# ML estimates for known or invented materials (not simulated directly)

Al2InFeAs4 (space group P-43m), interstitial Fe diffusion, ion charge: 3, path: the easiest by ML-r2SCAN+rVV10 on a learned potential's paths => activation barrier for hopping 0.95 eV
Hf4NiO8 (space group P-1) by ML-r2SCAN => hole effective mass m_h* 3.6 m₀
CaSnTeO6 (space group P-31c) by ML-r2SCAN => bulk modulus K 106 GPa
tetragonal K2PtCl4 (111)/cubic Al (110) interface, fit 3 by ML-r2SCAN+rVV10 (remark: this method failed a lab check) => work of separation W_sep 0.73 J/m2
amorphous SiO2-Al2O3-MgO-P2O5 (23 mol% MgO, 12.6 mol% Al2O3 and 2.3 mol% P2O5, balance SiO2) by ML-r2SCAN (remark: a learned potential made the glass) => low-frequency dielectric constant 5.68
NiSnSe2O8 (space group Cmcm), (011) face by ML-r2SCAN => ionization potential (IP) 7.25 eV
amorphous Ga0.79Sn0.21O1.605 by ML-r2SCAN+rVV10 (remark: a learned potential made the glass) => Young modulus 126 GPa
Sr2NiPdIn4 (space group Amm2) by ML-r2SCAN => electron-phonon resistivity at 300 K 22.1 micro-ohm cm
amorphous Zr33Ti24Si24Hf19 oxide by ML-r2SCAN with HSE06's shift (remark: a learned potential made the glass; this method failed a lab check) => predicted Tauc optical gap 4.47 eV
Tm6BiTe3RuSe7 (space group P-1) by ML-HSE06 (remark: 4f levels left out) => predicted band gap 1.05 eV
Na3Cr3SnS8 (space group R-3m), Ac on Na's site by ML-r2SCAN+rVV10 with HSE06 band edges (remark: further charges may be stable) => (1+/0) level relative to the valence band maximum 2.04 eV
GeS2 (space group P42/nmc), N on S's site by ML-HSE06 (remark: further charges may be stable) => (1+/0) level relative to the valence band maximum 0.75 eV
monolayer GaSe on PtTe by ML-r2SCAN+rVV10 => work of separation without relaxation 0.28 J/m2
cubic Mo (110)/tetragonal Sr4P2O (001) interface by ML-r2SCAN+rVV10 (remark: this method failed a lab check) => work of separation W_sep 1.45 J/m2
Ni3C2 (space group R-3c), neutral C vacancy, C-rich conditions by ML-r2SCAN => ΔE_f -0.38 eV
amorphous Hf95O5 (ρ = 2.376 g/cm³) by ML-r2SCAN (remark: a learned potential made the glass) => low-frequency dielectric constant 16.7
Sn (101)/PdS2 monolayer junction by ML-r2SCAN+rVV10 => work of separation without relaxation 0.43 J/m2
Sr (001) bonded to K2NiF4-type Sr2TiO4 (001) by ML-r2SCAN+rVV10 (remark: this method failed a lab check) => work of separation W_sep 0.95 J/m2
Mg3Zr4 (space group P63/m), neutral Mg vacancy, Mg-rich by ML-r2SCAN => ΔE_f 1.66 eV
MgBeGe2O6 (space group C2/c) by ML-HSE06, on the structure from r2SCAN+U => electronic part of the relative permittivity (ε_el) 3.08
ErSi contact to ZnTe (001) by ML-r2SCAN with HSE06 band edges (remark: this method failed a lab check; 4f levels left out) => n-SBH 0.94 eV
Hf2Ta4Cr3Fe3Ru6 (space group R3) by ML-r2SCAN => electron-phonon resistivity at 300 K 35.6 micro-ohm cm
cubic CaF2 (110)/tetragonal CdSnP2 (110) interface, fit 2 by ML-r2SCAN+rVV10 (remark: this method failed a lab check) => work of separation W_sep 0.61 J/m2
Pb (110)/MoSi2N4 monolayer junction by ML-r2SCAN+rVV10 with HSE06 band edges (remark: this method failed a lab check) => n-SBH 0.12 eV
amorphous Bi9Ge45S46 by ML-r2SCAN+rVV10 (remark: a learned potential made the glass) => material density 4.09 g/cm3
Y2ScNbO7 (space group Imma) by ML-r2SCAN => ΔH_f -3.64 eV atom⁻¹
NiGaMoO4 (space group Imma) by ML-r2SCAN+U => average electron effective mass 0.53 m₀
LiCuUS3 (space group Cmcm) by ML-r2SCAN => shear modulus of elasticity 25.5 GPa
amorphous Si0.58La0.29Mg0.13OxNy (N/(N+O) = 0.34) by ML-r2SCAN (remark: a learned potential made the glass) => predicted band gap including tail states 3.23 eV
Zn (0001)/InSe monolayer junction by ML-r2SCAN+rVV10 => work of separation without relaxation 0.35 J/m2
Na2Ga2SnSI3Cl2 (space group P-1) by ML-r2SCAN+rVV10 => predicted band gap 2.07 eV
C3Ge (space group Pmma), (001) face by ML-r2SCAN => surface energy per unit area 0.07 J/m2